# Properties predicted by machine learning for real and hypothetical materials (not first-principles results)

With ML-r²SCAN+rVV10 with HSE06 band edges, we obtain for zirconium disilicide (010) on a zinc gallate (100) substrate (remark: this method failed a lab check) an n-type barrier height of 0.50 eV.
With ML-r²SCAN+rVV10 with HSE06 band edges, we obtain for Ta$_{2}$Ni(110) on a rhombohedral barium titanate (11$\bar{2}$0) substrate (remark: this method failed a lab check) an n-type barrier height of 0.21 eV.
Calculations on Ag$_{3}$Sn(100) on a potassium tantalate (110) substrate with ML-r²SCAN+rVV10 with HSE06 band edges (remark: this method failed a lab check) yield an n-type barrier height of -0.15 eV.
With ML-r²SCAN+rVV10 with HSE06 band edges, we obtain for HfRu(110) on a CdZnTe$_{2}$(100) [zincblende (110)] substrate (remark: this method failed a lab check) an n-type barrier height of 0.24 eV.
With ML-r²SCAN+rVV10 with HSE06 band edges, we obtain for Cr$_{5}$B$_{3}$(001) on a barium sulfide (100) substrate (remark: this method failed a lab check) an n-type barrier height of 0.15 eV.
With ML-r²SCAN+rVV10 with HSE06 band edges, we obtain for Ti$_{2}$AlC(0001) on a calcium oxide (100) substrate (remark: this method failed a lab check) an n-type barrier height of 1.02 eV.
With ML-r²SCAN+rVV10 with HSE06 band edges, we obtain for Mo$_{2}$GaC(10$\bar{1}$2) on a GST124(0001) substrate (remark: this method failed a lab check) an n-type barrier height of -0.01 eV.
With ML-r²SCAN+rVV10 with HSE06 band edges, we obtain for dihafnium silicide (001) on a copper tantalum telluride (100) substrate (remark: this method failed a lab check) an n-type barrier height of 0.68 eV.
With ML-r²SCAN+rVV10 with HSE06 band edges, we obtain for Fm-3m Cu(111) on I4/mmm Ba2PbO4(001) (remark: this method failed a lab check) an n-type barrier height of -0.05 eV.
Calculations on lithium(110) on a tin dioxide (100) substrate with ML-r²SCAN+rVV10 with HSE06 band edges (remark: this method failed a lab check) yield an n-type barrier height of -0.69 eV.
Calculations on vanadium(100) on a lanthanum oxychloride (001) substrate with ML-r²SCAN+rVV10 with HSE06 band edges (remark: this method failed a lab check) yield an n-type barrier height of 1.05 eV.
Calculations on trititanium aluminide (0001) on a potassium bismuthide (10$\bar{1}$0) substrate with ML-r²SCAN+rVV10 with HSE06 band edges (remark: this method failed a lab check) yield an n-type barrier height of -0.32 eV.
With ML-r²SCAN+rVV10 with HSE06 band edges, we obtain for CaAg(010) on a barium stannate (100) substrate (remark: this method failed a lab check) an n-type barrier height of -0.73 eV.
Calculations on P42/mnm V8N(100) on P-3m1 BaMg2Sb2(0001) with ML-r²SCAN+rVV10 with HSE06 band edges (remark: this method failed a lab check) yield an n-type barrier height of 0.12 eV.
Calculations on Pm-3m Ni3Ge(111) on I-42d AgGaSe2(110) with ML-r²SCAN+rVV10 with HSE06 band edges (remark: this method failed a lab check) yield an n-type barrier height of 0.07 eV.
Calculations on tantalum disilicide (0001) on a cubic gallium nitride (110) substrate with ML-r²SCAN+rVV10 with HSE06 band edges (remark: this method failed a lab check) yield an n-type barrier height of 0.68 eV.
Calculations on Pm-3m FeRh(110) on P41212 SiO2(101) with ML-r²SCAN+rVV10 with HSE06 band edges (remark: this method failed a lab check) yield an n-type barrier height of 3.29 eV.
Calculations on PtCoO$_{2}$(0001) on a lanthanum oxychloride (001) substrate with ML-r²SCAN+rVV10 with HSE06 band edges (remark: this method failed a lab check) yield an n-type barrier height of 2.11 eV.
With ML-r²SCAN+rVV10 with HSE06 band edges, we obtain for platinum diselenide (0001) on a zinc germanium arsenide (101) substrate (remark: this method failed a lab check) an n-type barrier height of 0.80 eV.
Calculations on ditantalum boride (101) on a rhombohedral lanthanum aluminate (11$\bar{2}$0) substrate with ML-r²SCAN+rVV10 with HSE06 band edges (remark: this method failed a lab check) yield an n-type barrier height of 1.13 eV.
With ML-r²SCAN+rVV10 with HSE06 band edges, we obtain for NbGa$_{3}$(101) on a zinc antimonate (100) substrate (remark: this method failed a lab check) an n-type barrier height of -0.43 eV.
With ML-r²SCAN+rVV10 with HSE06 band edges, we obtain for P4/mmm MnAl(001) on I4/mmm Ba2HfS4(001) (remark: this method failed a lab check) an n-type barrier height of -0.85 eV.
Calculations on Pt$_{2}$Ge$_{3}$(100) on a copper gallium oxide (01$\bar{1}$2) substrate with ML-r²SCAN+rVV10 with HSE06 band edges (remark: this method failed a lab check) yield an n-type barrier height of 1.00 eV.
With ML-r²SCAN+rVV10 with HSE06 band edges, we obtain for vanadium aluminum carbide (10$\bar{1}$0) on an aluminum antimonide (100) substrate, lattice match 2 (remark: this method failed a lab check) an n-type barrier height of 1.08 eV.